Estimates, from a fitted model

# ML-estimated band gap [electron-volts]; ML-estimated modulus of elasticity [GPa]; ML-estimated formation enthalpy [eV/atom]; ML-estimated dielectric constant
VZn2P3, 1.01 108 -0.44 14.5
Ga2HgO4 (Fd-3m, #227), 2.81 135 -1.72 12.3
Rb3Al2Ge4O13 (P21, #4), 5.37 79 -2.40 6.8
KHg4In5Se12, 1.47 34.1 -0.56 14.6
AlZn2AgTe4, 1.99 54 -0.51 9.8
Pd2SO6, 1.64 59 -0.87 8.3
Cu0.2Co0.8SiH2O4, 3.65 96 -1.90 6.3
BaGa2PdS6 (P1, #1), 2.20 50 -1.09 11.4
Ca4.8Ba1.2PdO8, 2.30 151 -2.74 13.7
CdHgSnS4, 2.11 44.4 -0.51 13.2
FeGa2.9Al0.1 (P42/mnm, #136), 0.41 172 -0.22 38.6
Li0.3Na0.7HS (Pmc21, #26), 4.37 20.8 -0.82 6.2
Cs2BeCdGeTe5, 1.22 24.6 -0.67 9.4
K2Ag2GeSe0.7S3.3, 2.56 33.7 -0.78 9.6
La3KSiSe7, 2.46 62 -1.82 15.0
CsSn0.3Te1.7O6 (Fd-3m, #227), 2.16 120 -1.42 12.7
Na3Mo0.95S0.05O4F, 4.77 53 -2.32 6.1
BaTa2Fe2O9, 2.34 159 -2.70 33.3
Ba3SnP2Se8, 2.00 38.2 -1.19 14.3
Co2IN (Pna21), 1.85 65 -0.05 10.2
Ba3Dy2(PSe4)4, 2.18 37.1 -1.16 11.5
NaLaNiTeO6, 3.10 150 -2.12 15.4
RbDyCdS3 (Cmcm), 3.17 48.1 -1.65 11.1
ZnIn2Te1.61S2.39, 2.01 48.1 -0.68 10.4
Mn2Co2O7, 1.04 214 -1.59 15.0
Ba3S4, 2.55 50 -2.06 13.6
YScS3, 2.16 93 -2.28 20.6
RbAg6Sn3Ge2F23, 4.13 32.5 -2.15 11.0
Al2SnSe4, 2.19 43.5 -0.86 20.7
Fe2SO6, 2.37 126 -1.61 12.1
Ca2Sn2NF5, 2.93 56 -2.70 13.9
NbAg3W2O10, 2.84 71 -1.78 33.7